These calculated values have been blurred a little, so none is exact

- diamond cubic Si (Fd-3m, cubic), Ga_{Si}–Ga_{Si} complex: approximate HSE E(−2/−1) - E_VBM 0.45 eV
- zinc blende Si0.5Ge0.5, Sn_{Ge}–H_{i} complex, atomically ordered alloy: approximate HSE (remark: Sn_Ge(0) can rearrange into a lower defect) association energy for Fermi level in the middle of the gap (positive = bound) -0.23 eV
- beta-Si3N4, C_{Si} center: approximate HSE E(0/+1) - E_VBM 0.58 eV
- HfSiO4 (I41/amd), Y on Hf's site next to a vacancy of O: approximate HSE association energy for (Y_{Hf}–V_{O})[−2] formed from Y_{Hf}[−1] + V_{O}[−1] (positive = bound) -0.07 eV
- diamond (C), N_{C}–S_{C} complex: approximate HSE association energy for (N_{C}–S_{C})[+1] formed from N_{C}[0] + S_{C}[+1] (positive = bound) 3.33 eV
- monoclinic HfO2 (P2_1/c, monoclinic), C_{O}–La_{Hf} complex: approximate HSE association energy for (C_{O}–La_{Hf})[−3] formed from C_{O}[−2] + La_{Hf}[−1] (positive = bound) -0.81 eV
- 4H-SiC, migration of the chlorine interstitial, q=+1: approximate r²SCAN 2D migration barrier in the (0 0 1) plane 2.01 eV
- m-ZrO2, Ga_{Zr}–N_{O} complex: approximate HSE E(+3/+4) - E_VBM 0.89 eV